Values estimated by a neural network (not calculations)

Within ML-r²SCAN+rVV10, Y21.7Zr10.1Ta4.3O63.8 glass (remark: a learned potential made the glass) is found to have a tensile modulus of 121 GPa.
amorphous B59Co21Sr20 oxide was studied in ML-r²SCAN+rVV10 (remark: a learned potential made the glass), where its tensile modulus equals 52 GPa.
Al–Si–O–N glass (32.2 at.% Al, 7.6 at.% Si, 53.6 at.% O and 6.6 at.% N) was studied in ML-r²SCAN+rVV10 (remark: a learned potential made the glass), where its tensile modulus equals 153 GPa.
Within ML-r²SCAN+rVV10, amorphous La80B20 oxynitride with 85% N (remark: a learned potential made the glass) is found to have a tensile modulus of 65 GPa.
Si–Al–Y–O–N glass (26 at.% Si, 13.6 at.% Al, 1.7 at.% Y, 26.4 at.% O and 32.3 at.% N) was studied in ML-r²SCAN+rVV10 (remark: a learned potential made the glass), where its tensile modulus equals 180 GPa.
Si–B–O–N glass (32.8 at.% Si, 4.1 at.% B, 46.1 at.% O and 17.1 at.% N) was studied in ML-r²SCAN+rVV10 (remark: a learned potential made the glass), where its tensile modulus equals 100 GPa.
Within ML-r²SCAN+rVV10, C3N glass (1.823 g/cm3) (remark: a learned potential made the glass) is found to have a tensile modulus of 145 GPa.
amorphous B62Ge27Y11 oxide was studied in ML-r²SCAN+rVV10 (remark: a learned potential made the glass), where its tensile modulus equals 48 GPa.
Within ML-r²SCAN+rVV10, Zr18.8Ga17.4O63.8 glass (remark: a learned potential made the glass) is found to have a tensile modulus of 126 GPa.
Within ML-r²SCAN+rVV10, amorphous Zr67Hf20Si13 oxynitride with 12% N (remark: a learned potential made the glass) is found to have a tensile modulus of 137 GPa.
glassy FeAlWB (atomic ratio Fe:Al:W:B = 66:15:4:15) was studied in ML-r2SCAN (remark: a learned potential made the glass; the modulus is about 15% above a fully relaxed glass's), where its tensile modulus equals 160 GPa.
Al13.6Hf10.9Ta9.5O66 glass was studied in ML-r²SCAN+rVV10 (remark: a learned potential made the glass), where its tensile modulus equals 132 GPa.
Sn25.7Ga5.3Zn2.1In2.1O64.7 glass was studied in ML-r²SCAN+rVV10 (remark: a learned potential made the glass), where its tensile modulus equals 127 GPa.
Within ML-r²SCAN+rVV10, Si:H glass (42 at.% Si and 58 at.% H, 1.983 g/cm3) (remark: a learned potential made the glass) is found to have a tensile modulus of 63 GPa.
Within ML-r²SCAN+rVV10, Ti17.7Si15.7O66.7 glass (remark: a learned potential made the glass) is found to have a tensile modulus of 76 GPa.
Within ML-r2SCAN, glassy FeYB (atomic ratio Fe:Y:B = 63:15:22) (remark: a learned potential made the glass; the modulus is about 15% above a fully relaxed glass's) is found to have a tensile modulus of 119 GPa.
Within ML-r²SCAN+rVV10, a-In0.65W0.18Ga0.1Sn0.07O1.805 (remark: a learned potential made the glass) is found to have a tensile modulus of 95 GPa.
Within ML-r²SCAN+rVV10, Si13.8Hf13.1Al7.6O65.4 glass (remark: a learned potential made the glass) is found to have a tensile modulus of 101 GPa.
Within ML-r²SCAN+rVV10, ZrC glass (atomic ratio Zr:C = 38:62, 2.901 g/cm3) (remark: a learned potential made the glass) is found to have a tensile modulus of 291 GPa.
Hf20.5Y15.4O64.1 glass was studied in ML-r²SCAN+rVV10 (remark: a learned potential made the glass), where its tensile modulus equals 133 GPa.
InGeTeSe glass (atomic ratio In:Ge:Te:Se = 3:10:19:68) was studied in ML-r²SCAN+rVV10 (remark: a learned potential made the glass), where its tensile modulus equals 16 GPa.
GaGeTeSe glass (atomic ratio Ga:Ge:Te:Se = 8:16:69:7) was studied in ML-r²SCAN+rVV10 (remark: a learned potential made the glass), where its tensile modulus equals 21 GPa.
amorphous In37Al27Zn25Sn11 oxide was studied in ML-r²SCAN+rVV10 (remark: a learned potential made the glass), where its tensile modulus equals 114 GPa.
Within ML-r2SCAN, WBP glass (atomic ratio W:B:P = 19:16:65) (remark: a learned potential made the glass; the modulus is about 15% above a fully relaxed glass's) is found to have a tensile modulus of 112 GPa.
In26.6W8.4O65 glass was studied in ML-r²SCAN+rVV10 (remark: a learned potential made the glass), where its tensile modulus equals 87 GPa.
Within ML-r²SCAN+rVV10, amorphous Hf67Ba25Ti8 oxide (remark: a learned potential made the glass) is found to have a tensile modulus of 96 GPa.
GeSbTeSe glass (atomic ratio Ge:Sb:Te:Se = 3:15:12:70) was studied in ML-r²SCAN+rVV10 (remark: a learned potential made the glass), where its tensile modulus equals 16 GPa.
Within ML-r²SCAN+rVV10, Sc23Ge14.1O62.8 glass (remark: a learned potential made the glass) is found to have a tensile modulus of 111 GPa.
Zr17Si10.3Ti6O66.7 glass was studied in ML-r²SCAN+rVV10 (remark: a learned potential made the glass), where its tensile modulus equals 106 GPa.
amorphous C68H11Si14N7 at 1.893 g/cm³ was studied in ML-r²SCAN+rVV10 (remark: a learned potential made the glass), where its tensile modulus equals 132 GPa.
Within ML-r²SCAN+rVV10, SiCOH glass (atomic ratio Si:C:O:H = 17:68:10:5, 2.458 g/cm3) (remark: a learned potential made the glass) is found to have a tensile modulus of 209 GPa.
Within ML-r2SCAN, glassy NiFeB (atomic ratio Ni:Fe:B = 75:9:16) (remark: a learned potential made the glass; the modulus is about 15% above a fully relaxed glass's) is found to have a tensile modulus of 132 GPa.